Surrogate-model predictions

formula; system; method; remark; result
hexagonal BN; 1NN complex of a single Mg atom replacing B with the Cl interstitial; ML-HSE06; -; binding energy (positive if they attract) (Fermi level at the conduction band's bottom) 0.54 eV
wurtzite AlN; Mg-on-Al substitution as a nearest neighbour of substitutional Mn on the Al site; ML-predicted HSE06; shallow levels aren't counted; transition level above valence band (0/-1) 1.84 eV